Estimates for ideal, clean interfaces

RbTmS₂(10-14) [R-3m] on K₂Te(110) [Fm-3m]; ML-predicted r2SCAN+rVV10; work of separation 0.37 J m⁻²
Y₂C(0001) [R-3m] on Ta₃B₂(110) [P4/mbm]; ML-predicted r2SCAN+rVV10; work of separation 3.32 J m⁻²
Fd-3m LaRu2(111) on P4/mmm CoPt(001); ML-predicted r2SCAN+rVV10; work of separation 3.37 J m⁻²
YSi(111) [Cmcm] on ZrAl₃(001) [I4/mmm]; ML-predicted r2SCAN+rVV10; work of separation 2.17 J m⁻²
TaRu(111) [P4/mmm] on Ag₅SbS₄(010) [Cmc2₁]; ML-predicted r2SCAN+rVV10 (remark: this method failed a lab check: work of separation); work of separation 2.93 J m⁻²
Ni₃Sn₄(20-1) [C2/m] on V₃B₄(112) [Immm]; ML-predicted r2SCAN+rVV10; work of separation 2.94 J m⁻²
Ti₃SiC₂(0001) [P6₃/mmc] on Pt(110) [Fm-3m]; ML-predicted r2SCAN+rVV10; work of separation 5.91 J m⁻²
P63/mmc Mo2GaC(0001) on Fm-3m Ni(110); ML-predicted r2SCAN+rVV10; work of separation 4.96 J m⁻²